A fitted model's guesses for known or invented materials (not first-principles results).

When the (010) surface of CsK2HgF6 (P21) is calculated with ML-r²SCAN, the ionisation energy is 6.44 eV.

When B1 Fe3 Sn1(310) (Pm-3m, #221) is calculated with ML-r²SCAN, the work function is 4.41 eV.

We ran ML-r²SCAN+D3 on Sb–Te–Se glass (28 at.% Sb, 14 at.% Te and 58 at.% Se) (remark: a learned potential made the glass) and found that its energy of formation is -0.08 eV per atom.

When a PdHf/a-HfSiO4 stack is calculated with ML-r²SCAN (remark: a learned potential made the glass; this method failed a lab check), the Φm,eff is 4.04 eV.

When Ag2 Al1 Ga7 La4 Tm6 (P4/mmm, #123) is calculated with ML-r²SCAN, the rigidity modulus is 34.1 GPa.

When NbSe5 (P-1) is calculated with ML-r²SCAN+rVV10 (remark: without LO-TO splitting), the ω_max(Γ) is 318 1/cm.

We ran ML-r²SCAN on Sr in Ti at 550 K and found that its Gibbs energy of GB segregation is -0.49 eV.

When Cu1 S2 Sm1(112) (P21/c, #14) (from the bulk band edges) is calculated with ML-HSE06 (remark: 4f levels left out), the ionisation energy is 5.29 eV.

We ran ML-r²SCAN on the Ni2Si/diamond(001) contact and found that its specific interfacial energy is 4.04 J/m2.

When β-Al0.75In0.25GaO3/β-Al0.75In0.5Ga0.75O3 on β-Ga2O3(010) is calculated with an ML model of a dielectric-dependent hybrid with spin–orbit coupling (remark: this method failed a lab check), the valence band discontinuity ΔEv (positive if higher in β-Al0.75In0.25GaO3) is -0.03 eV.

When F on Te's site in RuTe2 (Pa-3) is calculated with ML-r²SCAN with HSE06 band edges (remark: further charges may be stable), the charge-state transition level (+/0) referenced to the VBM is 0.72 eV.

When the PdSn/InGaAs2(001) contact is calculated with ML-r²SCAN with HSE06 band edges (remark: this method failed a lab check), the ΦBn is 0.01 eV.

We ran ML-HSE06 on Mg1 Te3 Zn2 (Imm2, #44) and found that its estimated VBM–CBM gap is 2.57 eV.

When Al on Si's site in TiSi15C16 (P3m1) is calculated with ML-r²SCAN with HSE06 band edges (remark: further charges may be stable), the charge-state transition level (+/0) referenced to the VBM is 0.01 eV.

We ran ML-r²SCAN on Be1 Ir1 Zr1 (Pmma, #51) and found that its ΔEf is -0.77 eV per atom.

We ran ML-r²SCAN+rVV10 with HSE06 band edges on F-43m CdSe(110) on Immm Li2PdO2(001) and found that its valence band discontinuity ΔEv (positive if higher in CdSe) is -0.01 eV.

When Be2Ge3O8 (P21/c) is calculated with ML-r²SCAN, the effective mass of electrons is 0.39 mₑ.

We ran ML-r²SCAN on Cr4 Ir3 Ru1(100) (I4/mmm, #139) and found that its work function is 4.59 eV.

We ran ML-r²SCAN+rVV10 with HSE06 band edges on monolayer BiOI on CoSi2(111) (remark: this method failed a lab check) and found that its ΦBn is 0.06 eV.

We ran ML-r²SCAN on Ag1 Co1 Se2 (P-1, #2) and found that its estimated VBM–CBM gap is 0.00 eV.

We ran ML-r²SCAN on RbGeIrSeS2 (P2/c) and found that its rigidity modulus is 17.4 GPa.

When Li2 Nb2 O7 Zn1 (C2/c, #15) is calculated with ML-r²SCAN, the static εr is 19.0.

We ran ML-r²SCAN+rVV10 on As–Sb–Se glass (10 at.% As, 41 at.% Sb and 49 at.% Se) (remark: a learned potential made the glass) and found that its mass density is 5.28 g/cm^3.

We ran ML-r²SCAN on Ga1 O1 Pd4(010) (Cmcm, #63) and found that its specific surface energy is 1.05 J/m2.

We ran ML-r²SCAN on a dilute Ga dopant in Zr (zirconium) (P6/mmm, #191) and found that its solution energy relative to the elemental solute is -0.85 eV.

We ran ML-r²SCAN+rVV10 on NdGaO3(100) with a rhombohedral BaTiO3(11-20) overlayer (remark: this method failed a lab check) and found that its work of separation W_sep is 2.92 J/m2.

We ran ML-r²SCAN on C1 Hf1 S3 (Pnma, #62) and found that its estimated VBM–CBM gap is 1.28 eV.

When Ca2SiO4 (C2S) (C2/m, #12) is calculated with ML-HSE06, the estimated VBM–CBM gap is 5.75 eV.

When Zr3NiPt2Sr2Sb (Imm2) is calculated with ML-r²SCAN, the ΔEf is -0.80 eV per atom.

When non-crystalline Cu–Zr–P (82 at.% Cu, 7 at.% Zr and 11 at.% P) is calculated with ML-r²SCAN (remark: a learned potential made the glass), the formation energy E_f is -0.08 eV per atom.

When monolayer ZrS3 on TaN(100) is calculated with ML-r²SCAN+rVV10 with HSE06 band edges (remark: this method failed a lab check), the ΦBn is 0.06 eV.

When C1 Rh2 S2 (P-3m1, #164) is calculated with ML-r²SCAN+rVV10, the αV/3 at room temperature is 9.8 ×10⁻⁶ K⁻¹.